Compound & Symmetry & System & Theory & Remark & Result \\
\hline
AgTaF$_{6}$ (1 1 1) & Fm$\bar{3}$m & - & ML-r2SCAN meta-GGA & - & ionization energy 7.50 eV \\
monolayer SnSe$_{2}$ on a Bi(0001) electrode & - & - & ML-r²SCAN+rVV10 with HSE06 band edges & this method failed a lab check & φ$_{Bn}$ 0.11 eV \\
Cu15ZnAl4 & Pbcm & - & ML-r2SCAN meta-GGA & - & bulk modulus B$_{0}$ 153 GPa \\
GaSiS$_{3}$ & P$\bar{3}$1m & - & ML-r²SCAN+rVV10 & - & bulk modulus B$_{0}$ 39.4 GPa \\
SrDy3Si4 & Pmmn & neutral Sr vacancy, Sr-rich & ML-r²SCAN+rVV10 & - & E$_{f}$ 2.45 eV \\
Ti$_{2}$Si (2 1 1) & I4/mcm & - & ML-r²SCAN+rVV10 & - & work function 4.31 eV \\
Sr$_{2}$Mg$_{4}$Sb$_{3}$Pt$_{6}$ (1 0 0) & P2$_{1}$/c & - & an ML model of the study of adsorption in HSE06+D4 (starting from r²SCAN+rVV10's structures) & - & ΔE_H* (HSE06+D4) -0.53 eV \\
Ru$_{7}$Nb$_{3}$O$_{20}$ & Cmmm & - & ML-r2SCAN meta-GGA & - & shear modulus of elasticity 97 GPa \\